These calculated values have been blurred a little, so none is exact

[approximate HSE] monoclinic HfO2 (P21/c), N on O's site next to Sr on Hf's site: transition level above valence band (+3/+2) = 0.42 eV
[approximate HSE] 4H-SiC (P63mc), Cl on C's site next to N on C's site (remark: Cl_C–N_C(+4) may not be converged): transition level above valence band (+4/+3) = 1.23 eV
[approximate HSE] 2H-AlN, Sc_{Al}-V_{Al} complex (remark: Sc_Al–v_Al can rearrange into a lower defect): transition level above valence band (-1/-2) = 2.5 eV
[approximate HSE] monoclinic ZrO2, Ca_{Zr}-Ta_{Zr} complex (remark: the host may rearrange around Ca_Zr–Ta_Zr(+1)): transition level above valence band (+1/-1) = 0.67 eV
[approximate HSE] C (Fd-3m), Mg on C's site next to a vacancy of C: transition level above valence band (0/-1) = 2.72 eV
[approximate HSE] HfZrO4 (Pc), Sr on Hf's site next to W on Hf's site, an ordered alloy (remark: some electrons of Sr_Hf–W_Hf(-5) may be the host's own; Sr_Hf–W_Hf(-5) may not be converged): transition level above valence band (-3/-5) = 4.79 eV
[approximate HSE] corundum (Al2O3), C_{Al}-V_{Al} complex: transition level above valence band (0/-1) = 1.72 eV
[approximate HSE] beta-Ga2O3, Al_{Ga}-V_{O} complex (remark: Al_Ga–v_O(+2) has rearranged away from the named sites): transition level above valence band (+2/0) = 2.87 eV